Machine-learning estimates, not calculations

CaF2 in Fm-3m, Sc migration by the vacancy mechanism, fluorite-type, on Ca's site, paired with a vacancy of Ca, charge -1 / ML-HSE06 / hopping barrier for long-range diffusion 2.47 eV
InGaZnO4 in P2/m, migration of interstitial Pt, ordered crystalline, charge 0 / estimated HSE06 / kinetic barrier to long-range diffusion 1.15 eV
zinc-blende AlAs, Be atom at an interstitial site with charge +2 / ML-HSE06 / kinetic barrier to long-range diffusion 0.45 eV
zinc-blende CdTe, F_Te + V_Te complex in charge state +1 / ML-r2SCAN / migration barrier 1.87 eV
bulk 2H-WSe2, Mo(i) in the +1 charge state / ML-predicted HSE06 / migration barrier 1.37 eV
Si in Fd-3m, vacancy-assisted Zr on Si sites (with V_Si) with charge -1, diamond-cubic / ML-r2SCAN / migration barrier 2.22 eV
ZrO2 in P21/c, interstitial Al diffusion, monoclinic, charge +1 / surrogate r2SCAN / migration barrier 2.52 eV
ZnSe in F-43m, Hf_int^+4, zinc-blende / ML-predicted HSE06 / energy barrier for diffusion (excluding formation) 1.69 eV
Ga2O3, diffusing Ag interstitials, q = +2, β-phase / ML-estimated r2SCAN / migration barrier 0.3 eV
bixbyite Y2O3, mobile interstitial Ar with charge 0 / ML-estimated r2SCAN / migration barrier 1.36 eV
GeO2 in P42/mnm, C_i(+4), rutile / ML-r2SCAN / hopping barrier for long-range diffusion 1.32 eV
SiC in P63mc, W migration by the vacancy mechanism, 4H, on C's site, paired with a vacancy of C, charge -2 / estimated r2SCAN / migration energy 4.05 eV